Estimated by a model fitted to DFT

monoclinic hafnium dioxide, Mn-Sn pair (Mn_i–Sn_Hf) by surrogate HSE06 => binding energy (positive if they attract) (Sn_Hf(-2) + Mn_i(-1) → Sn_Hf–Mn_i(-3)) -0.02 eV